According to ML-HSE06, amorphous Al66Si25Y9 oxide (remark: a learned potential made the glass) has an estimated band gap including tail states of 5.5 eV.
According to ML-HSE06, glassy GeSiAsTe (atomic ratio Ge:Si:As:Te = 18:8:19:55) (remark: a learned potential made the glass) has an estimated E_g (without band tails) of 1.4 eV.
At the ML-HSE06 level, glassy Si24.8Sr9.5Ti2.2O63.5 (remark: a learned potential made the glass) shows an estimated band gap including tail states of 4.7 eV.
According to ML-r²SCAN, amorphous As86Mg14 oxide (remark: a learned potential made the glass) has an estimated band gap including tail states of 3.2 eV.
At the ML-HSE06 level, amorphous As17Si15S46Te22 (remark: a learned potential made the glass) shows an estimated E_g (without band tails) of 2.2 eV.
According to ML-r2SCAN+D3, glassy SiTeSe (atomic ratio Si:Te:Se = 35:15:50) (remark: a learned potential made the glass) has an estimated E_g (without band tails) of 2.0 eV.
At the ML-r²SCAN level, glassy Si19.5La16.6O63.9 (remark: a learned potential made the glass) shows an estimated band gap including tail states of 4.6 eV.
According to ML-HSE06, glassy Si20.5Ti6.2Sc4.5Al3.5O65.3 (remark: a learned potential made the glass) has an estimated band gap including tail states of 4.7 eV.
At the ML-r²SCAN level, glassy Ga23.2La12Al4.8O60 (remark: a learned potential made the glass) shows an estimated band gap including tail states of 3.7 eV.
According to ML-r²SCAN, glassy Al24.4La7.7Si6.6O61.3 (remark: a learned potential made the glass) has an estimated band gap including tail states of 4.3 eV.
According to ML-r²SCAN, amorphous Si74Y26 oxynitride with 38% N (remark: a learned potential made the glass) has an estimated band gap including tail states of 3.6 eV.
According to ML-HSE06, glassy Al19.7Si11La7.2O62.2 (remark: a learned potential made the glass) has an estimated band gap including tail states of 5.5 eV.
At the ML-r²SCAN level, glassy Si21.5Y17.6O44.5N16.5 (remark: a learned potential made the glass) shows an estimated band gap including tail states of 3.6 eV.
At the ML-HSE06 level, glassy Si20.1Y7.6La5Al3.2O64 (remark: a learned potential made the glass) shows an estimated band gap including tail states of 5.8 eV.
At the ML-HSE06 level, glassy Si19.4Ti15.2O57.5N7.8 (remark: a learned potential made the glass) shows an estimated band gap including tail states of 3.5 eV.
According to ML-r2SCAN+D3, glassy SiSbSe (atomic ratio Si:Sb:Se = 10:16:74) (remark: a learned potential made the glass) has an estimated E_g (without band tails) of 1.4 eV.
According to ML-HSE06, glassy GeSiSe (atomic ratio Ge:Si:Se = 28:12:60) (remark: a learned potential made the glass) has an estimated E_g (without band tails) of 2.3 eV.
At the ML-HSE06 level, amorphous Ge94Ta6 oxide (remark: a learned potential made the glass) shows an estimated band gap including tail states of 4.9 eV.
According to ML-r2SCAN+D3, amorphous Ge10S67Te23 (remark: a learned potential made the glass) has an estimated E_g (without band tails) of 1.5 eV.
According to ML-r²SCAN, amorphous La47Ti38Si15 oxide (remark: a learned potential made the glass) has an estimated band gap including tail states of 3.6 eV.
According to ML-r²SCAN, amorphous Mg57Y29Si14 oxide (remark: a learned potential made the glass) has an estimated band gap including tail states of 3.9 eV.
At the ML-HSE06 level, amorphous As53Mg27Y20 oxynitride with 36% N (remark: a learned potential made the glass) shows an estimated band gap including tail states of 3.6 eV.
At the ML-HSE06 level, glassy SiAsTeSe (atomic ratio Si:As:Te:Se = 9:8:26:57) (remark: a learned potential made the glass) shows an estimated E_g (without band tails) of 1.8 eV.
At the ML-r2SCAN+D3 level, glassy GaGeSeS (atomic ratio Ga:Ge:Se:S = 9:30:45:16) (remark: a learned potential made the glass) shows an estimated E_g (without band tails) of 1.7 eV.